Machine-learning estimates for possibly hypothetical materials:

According to ML-r2SCAN+rVV10, rock-salt TbAs (100) covered by tetragonal Ta4N5 (001) has a contact potential difference Φ(Ta4N5) − Φ(TbAs) of -1.19 eV.